Surrogate-model predictions (not simulated directly)

ML-r2SCAN+rVV10 gives the (201) C$_{10}$H$_9$N surface (space group Cm, No. 8) (from the bulk band edges) an ionization energy of 5.34 eV.